Calculated results with some random noise added

HfZrO4 [Pc], one H atom in an interstitial position as a nearest neighbour of Mg occupying one Hf site, an ordered alloy / approximate HSE06 (remark: the host may rearrange around Mg_Hf–H_i(+2); a lower state of Mg_Hf–H_i(+2) may be missing; the host may rearrange around Mg_Hf(+1); a lower state of Mg_Hf(+1) may be missing) / binding energy of the +2 complex 0.84 eV
monoclinic ZrO2, magnesium replacing a zirconium atom next to scandium on the zirconium site / approximate HSE06 (remark: the host may rearrange around Mg_Zr–Sc_Zr(0); the host may rearrange around Mg_Zr(+1)) / pair binding energy (Mg_Zr(+1) + Sc_Zr(-1) → Mg_Zr–Sc_Zr(0)) 0.08 eV
4H-SiC, 1NN complex of a single S atom replacing C with S substituting for C / approximate HSE06 (remark: S_C–S_C(+4) may not be converged) / binding energy (Fermi level at the valence band's top) -1.81 eV
zinc-blende InP, single Se atom replacing P in the first coordination shell of Mg substituting for In / approximate HSE06 / binding energy (positive if they attract) (Mg_In(-1) + Se_P(+1) → Mg_In–Se_P(0)) 0.66 eV
monoclinic HfO2, Ta substituting for Hf and the S-on-O substitution side by side / approximate HSE06 (remark: some electrons of S_O–Ta_Hf(-2) may be the host's own; a level of S_O–Ta_Hf may be missing) / binding energy (positive if they attract) (S_O(-1) + Ta_Hf(-1) → S_O–Ta_Hf(-2)) 0.48 eV
cubic Y2O3 [Ia-3], Y vacancy beside F on the O site / approximate HSE06 / binding energy (positive if they attract) (Fermi level at the conduction band's bottom) 0.25 eV
α-Al2O3 [R-3c], Ca occupying one Al site with the Ga-on-Al substitution as its nearest neighbour / approximate HSE06 / defect-pair binding energy for Ca_Al(+1) + Ga_Al(0) → Ca_Al–Ga_Al(+1) 0.03 eV
alpha-quartz GeO2 [P3121], complex of the O vacancy and a vacant O site / approximate HSE06 / binding energy (positive if they attract) (v_O(0) + v_O(0) → v_O–v_O(0)) 0.55 eV
bixbyite In2O3 [Ia-3], complex of W substituting for In and a vacancy on the In site / approximate HSE06 (remark: the host may rearrange around W_In–v_In(+3); v_In(+2) can rearrange into a lower defect; the host may rearrange around v_In(+2)) / binding energy for E_F pinned at the host's own trapped hole's level 0.22 eV
cuprite Cu2O, one Zn atom in place of a host Cu atom in the first coordination shell of a vacancy on the O sublattice / approximate HSE06 / binding energy for all-neutral constituents 0.03 eV
wurtzite AlN, Si_Al-Zn_Al complex / approximate HSE06 / binding energy (positive if they attract) (Fermi level at mid-gap) 0.47 eV
hafnon, HfSiO4, F on O's site next to La on Hf's site / approximate HSE06 / pair binding energy (F_O(+1) + La_Hf(-1) → F_O–La_Hf(0)) 0.65 eV
β-Si3N4, C_N-C_N pair / approximate HSE06 / complex binding energy for total charge 0 2.59 eV
silicon, N_Si-S_Si complex / approximate HSE06 / binding energy of the 0 complex 2.58 eV
wurtzite GaN, As_N-Be_Ga complex / approximate HSE06 (remark: As_N–Be_Ga(+4) can rearrange into a lower defect; As_N–Be_Ga(+4) has rearranged away from the named sites; As_N–Be_Ga(+4) may not be converged; As_N–Be_Ga can rearrange into a lower defect) / binding energy evaluated at the valence band's top 2.42 eV
beta-Ga2O3 [C2/m], substitutional N on the O site with the Li_Ga substitutional defect as its nearest neighbour / approximate HSE06 / binding energy (positive if they attract) (Li_Ga(0) + N_O(+1) → Li_Ga–N_O(+1)) 2.77 eV
bulk hexagonal BN, one O atom in place of a host N atom immediately neighbouring one C atom in place of a host B atom / approximate HSE06 / association energy for C_B(-1) + O_N(-1) → C_B–O_N(-2) 2.27 eV
cubic diamond (C), Ge-on-C substitution paired with Ge on the C sublattice at nearest-neighbour distance / approximate HSE06 / binding energy for Ge_C(0) + Ge_C(0) → Ge_C–Ge_C(0) -2.39 eV
rock-salt MgO, complex of Na substituting for Mg and Li substituting for Mg at nearest-neighbour separation / approximate HSE06 / binding energy for all-neutral constituents 0.57 eV
alpha-quartz SiO2 [P3221], vacancy on the Si sublattice with the C_Si substitutional defect as its nearest neighbour / approximate HSE06 (remark: C_Si–v_Si(-4) may not be converged; C_Si–v_Si can rearrange into a lower defect; v_Si(-4) may not be converged) / fixed-charge binding energy (q = -4) 0.8 eV
InGaZnO4 [P2/m], Li substituting for Zn as a nearest neighbour of Sn substituting for In, an ordered alloy / approximate HSE06 / energy lowering upon pairing, Li_Zn(0) + Sn_In(+1) → Li_Zn–Sn_In(+1) -0.24 eV
zinc-blende SiGe [F-43m], interstitial O in the first coordination shell of B substituting for Ge, an ordered alloy / approximate HSE06 / energy lowering upon pairing, B_Ge(-1) + O_i(0) → B_Ge–O_i(-1) 0.96 eV
ZnTe [F-43m], single N atom replacing Te as a nearest neighbour of a single P atom replacing Te / approximate HSE06 / fixed-charge binding energy for N_Te(-1) + P_Te(-1) → N_Te–P_Te(-2) -0.52 eV
diamond-cubic Ge [Fd-3m], B_Ge substitutional defect adjacent to substitutional As on the Ge site / approximate HSE06 / pair binding energy for a Fermi level at mid-gap 0.37 eV